According to ML-r²SCAN, Ba6AgNi5 [Cmmm] has a speed of longitudinal sound waves of 2.7 km s⁻¹.